# Estimates from a network trained on simulations for real and hypothetical materials (not calculations)

ML-DFT (r2SCAN) predicts that VOs4Ni3 (space group Im-3m) has a predicted energy gap of 0.00 eV.

ML-DFT (r2SCAN) gives a Sb3Y/a-HfO2 stack (remark: a learned potential made the glass) a rigid work of separation of 1.45 J/m2.

ML-r2SCAN+U predicts that Ag6ZnF8 (space group R-3) has a shear modulus G of 13.4 GPa.

ML-r2SCAN+rVV10 with HSE06 band edges gives Dy2O3(110) with a CsCl(110) overlayer (remark: 4f levels left out) a valence band offset Ev(CsCl) − Ev(Dy2O3) of -0.99 eV.

ML-DFT (r2SCAN) gives the (011) face of Hf6Co2Zn (space group Immm) a γ_surf of 2.01 J/m2.

ML-DFT (r2SCAN) predicts that LiCuBi2PbO7 (space group P2/m) has an electron effective mass m* of 1.62 m_0.

ML-DFT (r2SCAN) predicts that non-crystalline Al0.85B0.07Si0.05Ti0.03O1.54 (remark: a learned potential made the glass) has a static relative permittivity εr of 8.2.

ML-DFT (r2SCAN) predicts that a NbTl/a-HfO2 stack (remark: a learned potential made the glass) has a rigid work of separation of 0.53 J/m2.

ML-DFT (r2SCAN) gives the (021) face of Cu3Ni3Te2Se2O2 (space group Imm2) a γ_surf of 0.44 J/m2.

ML-r2SCAN+rVV10 predicts that Mg2ZrO4 (space group P4122) has a K0 of 148 GPa.

ML-DFT (r2SCAN) predicts that Sr2Ca4Zn5AgIr6 (space group P4/mmm) has a K0 of 74 GPa.

ML-DFT (r2SCAN) predicts that a solid solution of vanadium in titanium at a temperature of 500 K has a grain boundary segregation free energy of -0.24 eV.